A machine-learned model estimated all of the following values to approximate the stated functional; they are not calculations or measurements. Some random noise has been added.

Checked the ML-predicted HSE06 pair stabilization energy (energy saved by combining two neutral defects into a neutral complex) for a defect pair in bixbyite Y2O3 with the Al interstitial next to substitutional B on the Y site and got 3.5 eV.
In ML-predicted HSE06, the binding energy (cost of moving the two defects far apart, all species neutral) associated with an extra Zr atom on the monolayer and Ag on the Mo sublattice in adjacent positions in the monolayer MoS2 lattice is 5.7 eV.
Density functional theory with ML-predicted HSE06 puts the binding energy (drop in energy from two distant neutral defects to one neutral pair) for the Co-on-B substitution as a nearest neighbour of Au at an interstitial site in BN (P63/mmc) at 2.3 eV.
The ML-predicted HSE06 data give the neutral-pair binding energy (positive when the pair is more stable than its separate neutral parts) for a single Fe interstitial immediately neighbouring substitutional Sn on the Zn site in zinc-blende ZnS as 0.99 eV.
For one Mo atom in an interstitial position adjacent to an extra H atom between lattice sites in GaP (F-43m), we find the ML-predicted HSE06 pair binding strength (energy by which the neutral pair lies below its separate neutral constituents) to be 1.23 eV.
The ML-predicted HSE06 functional places the pair binding energy (neutral charge states, negative if unbound) for the Cr interstitial and W occupying one Zr site in adjacent positions in the HfZrO4 lattice at 4.64 eV.
Note on one Ta atom in place of a host Al atom as a nearest neighbour of a vacant Al site in zinc-blende AlAs: pair binding energy (neutral charge states, negative if unbound) with ML-predicted HSE06 is 2.3 eV.
Our ML-predicted HSE06 estimate of the pairwise binding energy for Si at a site normally held by In and a vacancy on the In sublattice in adjacent positions in the InGaZnO4 (P2/m) lattice (remark: all defects neutral) is about 2.6 eV.
With ML-predicted HSE06, the binding energy (neutral pair relative to its separate neutral parts, positive if bound) for a pair of adjacent defects in HfO2 (P21/c) comprising the V_O defect and the In-on-Hf substitution is about 3.8 eV.
With exchange and correlation described by ML-predicted HSE06, the binding energy (cost of moving the two defects far apart, all species neutral) for Al at an interstitial site paired with Co at a site normally held by Sn at nearest-neighbour distance in litharge-type SnO is about 1.3 eV.
Our ML-predicted HSE06 estimate of the pairing energy (isolated neutral defects minus neutral pair, positive if bound) for a single Te atom replacing O paired with the C-on-O substitution at nearest-neighbour distance in bixbyite Y2O3 is 1.60 eV.
